Surrogate-model predictions

Calculations on R-3 CaPdF6(01-12) on P21 HfZrO4(10-2) [ferroelectric hafnia (210)] with ML-predicted r2SCAN+rVV10 yield an ideal work of separation of 0.98 J m⁻².
With ML-predicted r2SCAN+rVV10, we obtain for ZrO2 (101) [P4_2/nmc] with a Tl (10-11) [P6_3/mmc] overlayer (remark: this method failed a lab check: work of separation) an ideal work of separation of 0.47 J m⁻².
With ML-predicted r2SCAN+rVV10, we obtain for R-3m RbLuSe2(10-11) on Pna21 MgSiN2(100) an ideal work of separation of 0.6 J m⁻².
Calculations on TiPtGe (100) [F-43m] with a RbGeI3 (100) [Pm-3m] overlayer with ML-predicted r2SCAN+rVV10 yield an ideal work of separation of 1.18 J m⁻².
Calculations on LaCuOSe (101) [P4/nmm] with a MgAu (111) [Pm-3m] overlayer with ML-predicted r2SCAN+rVV10 (remark: this method failed a lab check: work of separation) yield an ideal work of separation of 1.09 J m⁻².
Calculations on CuZn (110) bonded to Al-terminated AlB2 (0001) with ML-predicted r2SCAN+rVV10 (remark: this method has passed no lab check, and failed one on pairs that react) yield an ideal work of separation of 2.58 J m⁻².
Calculations on FeSi (110) [P2_13] with a ZnTe (110) [F-43m] overlayer with ML-predicted r2SCAN+rVV10 yield an ideal work of separation of 1.64 J m⁻².
With ML-predicted r2SCAN+rVV10, we obtain for Co2MnGe (110) [Fm-3m] with a Ta (111) [Im-3m] overlayer an ideal work of separation of 4.41 J m⁻².
With ML-predicted r2SCAN+rVV10, we obtain for Pt (110) [Fm-3m] with a V3Si (110) [Pm-3n] overlayer an ideal work of separation of 6.98 J m⁻².
Calculations on Cs2SnCl6 (100) [Fm-3m] with a MgAu (100) [Pm-3m] overlayer with ML-predicted r2SCAN+rVV10 (remark: this method failed a lab check: work of separation) yield an ideal work of separation of 0.31 J m⁻².
Calculations on ZnWO4 (010) [P2/c] with a MgTa2O6 (100) [P4_2/mnm] overlayer with ML-predicted r2SCAN+rVV10 yield an ideal work of separation of 0.89 J m⁻².
Calculations on Ta2C (01-11) [P-3m1] with a NbN (10-10) [P-6m2] overlayer with ML-predicted r2SCAN+rVV10 yield an ideal work of separation of 3.7 J m⁻².